Learned estimates of DFT results for materials that may not exist.

Compound & Symmetry & System & Method & Remark & Result \\
\hline
Pm-3m CsAu(110) on Cmc21 Rb2S3(110) & - & - & ML-r²SCAN+rVV10 with HSE06 band edges & - & valence band discontinuity ΔE_v (positive if higher in CsAu) 0.8 eV \\
Si (111)–Er2Pt interface, with Ga segregated at the interface & - & - & ML-r²SCAN with HSE06 band edges & this method failed a lab check; 4f levels left out & electron injection barrier 0.4 eV \\
RbYS2 & R-3m & Rb on Y's site, in the growth that favours it most & ML-r²SCAN+rVV10 with HSE06 band edges & further charges may be stable & defect formation energy E^f for a mid-gap Fermi level 1.4 eV \\
Sr3ZnON2 & P4/mmm & - & ML-HSE06 & - & high-frequency dielectric constant ε_∞ 4.6 \\
Hg in Au at 600 K & - & - & ML-r2SCAN & - & GB segregation free energy -0.3 eV \\
ML WSe2/NiAl (110) & - & - & ML-r²SCAN+rVV10 with HSE06 band edges & this method failed a lab check & electron injection barrier 0.7 eV \\
ZrVB4 & Cmmm & - & ML-r2SCAN & - & enthalpy of formation -0.8 eV atom⁻¹ \\
AgO2Zn2 & C2/c & - & ML-r2SCAN & without LO-TO splitting & ω_max(Γ) 587 cm⁻¹ \\
Sr2SbF & Pmma & - & ML-r2SCAN & - & m_h 0.4 m_0 \\
I41/amd Sn(100) on I-42d ZnGeAs2(110) & - & - & ML-r²SCAN+rVV10 & this method failed a lab check & separation work 0.8 J/m² \\
Ag16Au8Mg9(101) surface & I-42m & - & ML-r2SCAN & - & surface formation energy 1.0 J/m² \\
Hg in Cu at 400 K & - & - & ML-r2SCAN & - & GB segregation free energy -0.6 eV \\
Cu(001) on Ta2Si(101) (CuAl2 structure) & - & - & ML-r²SCAN+rVV10 & this method failed a lab check & ideal work of separation (W_sep) 3.8 J/m² \\
ML ZrS2/Y (0001) & - & - & ML-r²SCAN+rVV10 & - & W_ad (unrelaxed) 3.0 J/m² \\
Ba2AsRu & R-3m & - & ML-r2SCAN & - & elastic shear modulus 6 GPa \\
PbTiO3/Y0.5La0.5ScO3 heterojunction on a (001) LSAT substrate & - & - & an ML model of a dielectric-dependent hybrid + spin-orbit coupling & this method failed a lab check & valence band discontinuity ΔE_v (positive if higher in PbTiO3) 1.2 eV \\
BiCr2NaO8 & I-4m2 & neutral O vacancy (V_O), O-rich & ML-r2SCAN & - & defect formation enthalpy ΔH_f 3.0 eV \\
tetragonal LaOF (001)/orthorhombic BaBr2 (100) & - & - & ML-r²SCAN+rVV10 with HSE06 band edges & - & valence band discontinuity ΔE_v (positive if higher in LaOF) -0.2 eV \\
Ag2MgSSe3Si & Cm & Cl-for-Se substitution (Cl_Se) & an ML model of the study of a defect (r²SCAN, against HSE06's band edges) & further charges may be stable & ΔH_f of the defect at E_F = E_VBM + E_g/2 in its most favorable growth limit 1.0 eV \\
KRb2S4Sb & I-42m & Ba-for-Rb substitution (Ba_Rb), in the growth that favours it most & ML-r²SCAN with HSE06 band edges & further charges may be stable & defect formation energy E^f for a mid-gap Fermi level 0.4 eV \\
c-BN (001)–Mo3Ge interface & - & - & ML-r2SCAN & - & energy per unit interface area 4.2 J/m² \\
AlIn4LiS5Se3 & R3m & at 300 K & ML-r2SCAN & - & κ_L (isotopically pure) 3 W m⁻¹ K⁻¹ \\
AgCu3F20Ni2Zn & P-1 & - & ML-r2SCAN & without LO-TO splitting & ω_max(Γ) 606 cm⁻¹ \\
AlN (000-1)–V3Sn interface & - & - & ML-r2SCAN & - & energy per unit interface area 2.2 J/m² \\